ML-r2SCAN gives Nb5Rh4Au [P4/mmm] a density of states at the Fermi level of 0.80 per eV per atom.
ML-r2SCAN+rVV10 gives In3Se [Cmmm] a lowest unscreened intraband plasma energy over electric-field directions of 4.99 eV.